Estimates for ideal, clean interfaces

P63/mmc CrSb(10-10) on Pmn21 WTe2(001) | ML-predicted r2SCAN+rVV10 | interface separation energy 0.27 J m⁻²
B2 YbIn(100)/cubic InP(100) | ML-predicted r2SCAN+rVV10 (remark: this method failed a lab check: work of separation) | interface separation energy 2.38 J m⁻²
C11b TaNi2(001)/tetragonal Mo5Si3(110) | ML-predicted r2SCAN+rVV10 | interface separation energy 4.82 J m⁻²
I41md TaP(001) on R3m NiS(10-11) | ML-predicted r2SCAN+rVV10 | interface separation energy 3.34 J m⁻²
cubic PmPo(100)/orthorhombic Pt2Ge3(100) | ML-predicted r2SCAN+rVV10 | interface separation energy 1.81 J m⁻²
orthorhombic BaI2(100)/tetragonal TmOI(001) | ML-predicted r2SCAN+rVV10 | interface separation energy 0.19 J m⁻²
cubic ScS(100)/hexagonal Re(0001) | ML-predicted r2SCAN+rVV10 | interface separation energy 2.32 J m⁻²
antifluorite Rh2P(110)/orthorhombic perovskite YScO3(110) | ML-predicted r2SCAN+rVV10 (remark: this method failed a lab check: work of separation) | interface separation energy 1.07 J m⁻²
hexagonal YSi2(10-11)/body-centered cubic Mo(110) | ML-predicted r2SCAN+rVV10 | interface separation energy 3.7 J m⁻²
Pnna SnWO4(010) on Fm-3m Ba2MgWO6(111) | ML-predicted r2SCAN+rVV10 | interface separation energy 1.14 J m⁻²
Fd-3m TiW(111) [bcc (111)] on Fd-3m HfMo2(100) | ML-predicted r2SCAN+rVV10 | interface separation energy 5.34 J m⁻²
cubic YPd3(100)/cubic BAs(100) | ML-predicted r2SCAN+rVV10 (remark: this method failed a lab check: work of separation) | interface separation energy 2.87 J m⁻²
orthorhombic ScSi(010)/cubic NiAl(111) | ML-predicted r2SCAN+rVV10 | interface separation energy 3.28 J m⁻²
hexagonal Nb3Se4(10-10)/cubic BN(110) | ML-predicted r2SCAN+rVV10 (remark: this method failed a lab check: work of separation) | interface separation energy 1.22 J m⁻²
Fm-3m Al(111) on P6/mmm LaZn5(0001) | ML-predicted r2SCAN+rVV10 | interface separation energy 2.3 J m⁻²
TiSi2(001) [Cmcm]/tetragonal Nb3B2(100) | ML-predicted r2SCAN+rVV10 | interface separation energy 3.9 J m⁻²